These calculated values have been blurred a little, so none is exact.

For the N_O defect in anatase (O2Ti), the metastable (5+/6+) defect level above the top of the valence band at the approximate HSE level of theory is about 0.8 eV.
Using approximate HSE, we find that the E_b (positive means attraction) for Nb_Zr^0 + Sc_Zr^- → (Nb_Zr–Sc_Zr)^- for Nb on Zr's site next to Sc on Zr's site in monoclinic ZrO2 (P21/c) is 0.24 eV.
When the Ge/Si0.25Ge0.75(001) heterojunction with an interfacial Ge or Si atom replaced by Bi (1.59×10¹⁴/cm²) (remark: the alloy is an ordered stand-in) is treated with approximate HSE, the interfacial segregation energy relative to bulk Si0.25Ge0.75 is about -0.1 eV.
[approximate HSE] The metastable (+/2+) defect level above the top of the valence band for a nearest-neighbor Sb_Sn–V_O pair in rutile O2Sn (P4_2/mnm) is 1.4 eV.
Based on approximate r²SCAN, the E_rel (lowest found at r = 4.52 Å, q = +1, zero at the nearest pair) for a nearest-neighbor Ge_Si–N_Si pair in Si is estimated at -0.05 eV.
Our approximate r²SCAN estimate of the 3D migration barrier for Ag hopping between interstitial positions in fluorite-type CaF2 (1+ charge state) (remark: r2SCAN's barrier changed by -0.33 eV from the smaller supercell to the larger, so it may not be converged in the cell's size) is about 2.2 eV.
Within the approximate dielectric-dependent hybrid + SOC approximation, the valence band offset E_v(PbHf0.75Sn0.25O3) − E_v(BiYO3) for PbHf0.75Sn0.25O3/BiYO3 on PbHf0.75Sn0.25O3(001) takes the value about -0.50 eV.
If approximate HSE is used for N_Ge or N_Si at the Si0.75Ge0.25/Si(110) interface (1.19×10¹⁴/cm²) (remark: another sort of site lies lower; the alloy is an ordered stand-in), the resulting change in ΔE_v and ΔE_c (Si0.75Ge0.25 − Si) is about 0.0 eV.
If approximate HSE is used for a nearest-neighbor Li_Zn–Li_Zn pair in monoclinic GaInO4Zn (P2/m, ordered alloy structure) (remark: the host may rearrange around Li_Zn–Li_Zn(0)), the resulting E_b (positive means attraction) for neutral defects is 0.53 eV.
In approximate HSE, the E_b (positive means attraction) for neutral defects associated with a nearest-neighbor F_O–Hf_Ge pair in quartz-type GeO2 is about 0.27 eV.
Question: For Se_Ge or Se_Si at the Si0.75Ge0.25/Si(001) interface (0.84×10¹⁴/cm²) (remark: the alloy is an ordered stand-in), what is the ΔE_seg (bulk Si → interface) in approximate r²SCAN? Answer: -0.09 eV.
Note on Cl on O's site next to Ga on Zr's site in monoclinic ZrO2 (P21/c): metastable (2-/-) defect level above the top of the valence band with approximate HSE is 4.70 eV.
